Approximate values: calculated results with some random noise added.

Using approximate DFT-r2SCAN, we find that the lowest obtained energy ΔE_min at 3.91 Å defect spacing and charge +2, measured from the closest-pair configuration for the oxygen-phosphorus pair (O(N)–P(Si)) in β-silicon nitride (P6_3/m) is about -0.8 eV.
[approximate DFT-r2SCAN] The metastable (0/1−) thermodynamic transition level above the valence band edge for Zn on Ga's site next to a vacancy of O in InGaZnO4 (P2/m, an ordered alloy) is 2.22 eV.
We consider ZrIr3 on β-Ga2O3(100) (remark: this method failed its lab check), for which the approximate r2SCAN with HSE06 band edges Schottky barrier Φn is 0.56 eV.
For the yttrium-nitrogen pair (Y(Al)–N(i)) in AlN (aluminum nitride), the (1−/3−) thermodynamic transition level above the valence band edge at the approximate DFT-r2SCAN level of theory is 4.3 eV.
The predicted E_bind (neutral pair from neutral constituents, > 0 is attractive) for the aluminum-fluorine pair (Al(Hf)–F(i)) in baddeleyite-type hafnia (remark: Al_Hf–F_i(0) can rearrange into a lower defect; Al_Hf–F_i can rearrange into a lower defect; the host may rearrange around F_i(0); F_i can rearrange into a lower defect), using approximate DFT-HSE06, is about 1.83 eV.
Q: What is the approximate DFT-HSE06 (1+/1−) thermodynamic transition level above the valence band edge for the strontium-lithium pair (Sr(Hf)–Li(i)) in monoclinic hafnia (P2_1/c) (remark: the host may rearrange around Sr_Hf–Li_i(+1))? A: 0.88 eV.
